Estimates, from a fitted model

# ML-estimated Debye temperature [K]; ML-estimated bulk modulus [GPa]; ML-estimated thermal conductivity k [W/(m K)]; ML-estimated Vickers hardness [GPa]; ML-estimated highest Γ-point phonon frequency [meV]
Eu10RuIn3 = 154 25.1 0.84 1.07 17.2
Nb4Pd3Se16 = 200 42.1 3.96 2.24 37.6
Rb2GaF5 = 241 27.1 1.71 1.37 70.5
Ti3AlAsC = 561 150 16.3 5.8 71.7
Ni2GeN = 371 171 26.5 5.5 73.2
Lu2CoSi8 = 453 114 14.3 9.0 53.3
CaCu1.86P1.8Si0.2 = 347 88 11.2 4.65 52.9
MoRhSb3 = 247 111 4.06 5.4 33.2